Task: estimate the ML-r²SCAN result for Er2Ga7Ag14B7S31 (Pmn21) (at 300 K).
Answer: anharmonic phonon linewidth as a percentage of phonon frequency (weighted by heat capacity) 5.24

Q: What does ML-r2SCAN with HSE06 band edges give for CoSn2 on ZnS(001) (remark: this method failed a lab check)?
A: The φ_Bp is 1.87 eV.

Q: What does ML-r²SCAN give for AuScO2 (R-3m)?
A: The phonon band center is 311 cm-1.

Q: What does ML-r²SCAN give for CdZrO3 (Imma)?
A: The stabilisation energy of the electron polaron is 117 meV.

Task: estimate the ML-r2SCAN+rVV10 shifted to the HSE06 gap result for K3ScBr6 (P21/c).
Answer: absorption threshold for vertical transitions at α = 10 μm⁻¹ 4.97 eV

Task: estimate the ML-r2SCAN+U result for Mn2Fe3Y(PO4)6 (Ibam).
Answer: elastic constant C44 57.6 GPa

Q: What does ML-r2SCAN shifted to the HSE06 gap give for Zn3As2 (Ia-3)?
A: The long-wavelength limit of the optical refractive index n_∞ is 3.85.

Q: What does ML-HSE06 give for ZnVSiO5 (Pnma)?
A: The mass density is 4.12 g cm⁻³.

Q: What does ML-r2SCAN with HSE06 band edges give for interstitial F in Ag3ScF6 (P21/c) (in the growth that favours it most) (remark: further charges may be stable)?
A: The E_f(q = -1, E_F = E_VBM) is 2.17 eV.

Task: estimate the ML-r²SCAN result for ScAg3Au2 (C2/m).
Answer: imaginary part of the interband dielectric function at 2 eV 15.5

Q: What does ML-r²SCAN give for TaGa2Al2 (Pmmn)?
A: The VLT (10 nm film) is 16.1 %.

Task: estimate the ML-r2SCAN + spin-orbit coupling result for Ti2OS3 (C2/m).
Answer: spin-splitting strength α in the conduction band 0.0000 eV Å

Task: estimate the ML-r2SCAN+rVV10 result for Ca(111) on TiN(110) (rock salt structure).
Answer: equilibrium interfacial distance d_0 1.93 Å

Task: estimate the ML-r²SCAN result for Sn5Ga2Te2 (Cmce).
Answer: volume per atom 29.0 Å³/atom

Q: What does ML-r2SCAN+rVV10 give for Ra2PH (P21/c)?
A: The electron DOS mass m_de is 0.99 m0.

Q: What does ML-r²SCAN give for AuGa2 (P4/mmm)?
A: The figure of merit ρλ along the optimal transport axis is 10.2 ×10⁻¹⁶ Ω m².

Task: estimate the ML-r²SCAN result for RbNa2NpO5 (Immm).
Answer: cohesive energy of the solid 4.76 eV per atom

Q: What does ML-r2SCAN+rVV10 give for Pb3In3HfTe8 (R-3m)?
A: The universal anisotropy index A^U is 0.92.

Q: What does ML-r²SCAN give for Ba2Mg10Zn6Cu6Sn (C2)?
A: The cohesive energy of the solid is 2.37 eV per atom.

Q: What does ML-r2SCAN+rVV10 give for the interface between Pt(001) and litharge-type PbO(001) (remark: this method failed a lab check)?
A: The Young's contact angle is 115 deg.

Q: What does ML-r²SCAN give for Mg2TaNbGe2 (Immm)?
A: The v_m is 3.20 km/s.

Q: What does ML-r²SCAN give for Cu3AgGe2S6 (Cc)?
A: The wavenumber of the most intense infrared band is 365 cm-1.

Q: What does ML-r2SCAN+rVV10 give for a film of NdTe(100) [Fm-3m] on Ti3InN(100) [Pm-3m]?
A: The minimum interfacial distance is 2.64 Å.

Task: estimate the ML-r²SCAN result for a neutral tantalum-site vacancy in Ta5Si3 (P63/mcm) (Ta-rich).
Answer: change in net magnetic moment -0.01 Bohr magnetons